A fitted model's guesses for real and hypothetical materials (not first-principles results):

AuGaSiO5 in Cm, no. 8, (1 0 -1) face, from the bulk band edges; ML-HSE06 hybrid DFT; ionization potential 8.67 eV
Mg5SeS4 in R-3m, (11-20) surface, from the bulk band edges; ML-HSE06 hybrid DFT; ionization potential 5.42 eV
KGeClF2 in P21/m, (10-1) surface, from the bulk band edges; ML-HSE06 hybrid DFT; ionization potential 6.33 eV
BaPtSe3 in Pnma, no. 62, (1 0 2) face, from the bulk band edges; ML-r²SCAN+rVV10; ionization potential 4.80 eV
YO2 in P21/c, (001) surface, from the bulk band edges; ML-r2SCAN meta-GGA; ionization potential 5.73 eV
GaAlO3 in P63/mmc, (10-12) surface, from the bulk band edges; ML-HSE06 hybrid DFT; ionization potential 9.22 eV
SrCoSbO5 in C2/c, no. 15, (0 1 0) face, from the bulk band edges; ML-r²SCAN+U; ionization potential 6.50 eV
BaCuSi4O10 in P4/ncc, (001) surface, from the bulk band edges; ML-r2SCAN meta-GGA; ionization potential 3.87 eV
Sr5Ta4O15 in P-3m1, no. 164, (10-10) face, from the bulk band edges; ML-r2SCAN meta-GGA; ionization potential 6.03 eV
Ba3CaW8O28 in P-1, no. 2, (1 0 1) face, from the bulk band edges; ML-HSE06 hybrid DFT; ionization potential 8.31 eV
Mg4NiSe5 in C2/m, no. 12, (1 3 1) face, from the bulk band edges; ML-HSE06 hybrid DFT; ionization potential 5.43 eV
LaBi3O6 in C2221, no. 20, (1 0 0) face, from the bulk band edges; ML-r2SCAN meta-GGA; ionization potential 4.82 eV
Ba3MoOSe4 in Pnma, no. 62, (2 1 0) face, from the bulk band edges; ML-r2SCAN meta-GGA; ionization potential 3.95 eV
Dy2YScO6 in Pnma, no. 62, (1 0 0) face, from the bulk band edges; ML-HSE06 hybrid DFT (remark: 4f levels left out); ionization potential 6.76 eV
RbLaS2 in R-3m, no. 166, (01-15) face, from the bulk band edges; ML-r2SCAN meta-GGA; ionization potential 4.86 eV
Cs2TeI6 in Fm-3m, no. 225, (1 1 1) face, from the bulk band edges; ML-r²SCAN+rVV10; ionization potential 5.84 eV
InAl2N3 in P63mc, (0001) surface, from the bulk band edges; ML-r²SCAN+rVV10; ionization potential 5.03 eV
YVO4 in I41/a, no. 88, (1 0 1) face, from the bulk band edges; ML-r2SCAN meta-GGA; ionization potential 6.13 eV
ZnScLuS4 in Imma, no. 74, (1 1 0) face, from the bulk band edges; ML-HSE06 hybrid DFT; ionization potential 6.37 eV
HgSc2S4 in Fd-3m, no. 227, (1 1 0) face, from the bulk band edges; ML-HSE06 hybrid DFT; ionization potential 6.21 eV
GeP2S6 in R3, (0001) surface, from the bulk band edges; ML-HSE06 hybrid DFT; ionization potential 6.73 eV
Gd6WO12 in R-3, no. 148, (0001) face, from the bulk band edges; ML-r2SCAN meta-GGA; ionization potential 6.08 eV
La2CdSe4 in C2/m, no. 12, (0 0 1) face, from the bulk band edges; ML-r2SCAN meta-GGA; ionization potential 5.90 eV
(CH8N5)(C4N5) in P21, no. 4, (1 0 0) face, from the bulk band edges; ML-HSE06 hybrid DFT; ionization potential 6.94 eV
PbSiF6 in Fm-3m, no. 225, (1 0 0) face, from the bulk band edges; ML-HSE06 hybrid DFT; ionization potential 9.84 eV
InSiPS in P1, no. 1, (1 -1 0) face, from the bulk band edges; ML-HSE06 hybrid DFT; ionization potential 5.16 eV
Rb2TiCl6 in Fm-3m, no. 225, (3 3 1) face, from the bulk band edges; ML-HSE06 hybrid DFT; ionization potential 7.88 eV
KTaB2O6 in Pna21, no. 33, (1 1 0) face, from the bulk band edges; ML-HSE06 hybrid DFT; ionization potential 7.62 eV
Be2InGaO5 in P63/mmc, (10-10) surface, from the bulk band edges; ML-HSE06 hybrid DFT; ionization potential 7.52 eV
FeCo7O12 in C2/m, no. 12, (3 1 -1) face, from the bulk band edges; ML-r²SCAN+U; ionization potential 6.43 eV
SnSb in Pbca, no. 61, (0 1 1) face, from the bulk band edges; ML-r2SCAN meta-GGA; ionization potential 4.56 eV
Cs2CrO4 in Pnma, no. 62, (0 0 1) face, from the bulk band edges; ML-HSE06 hybrid DFT; ionization potential 6.37 eV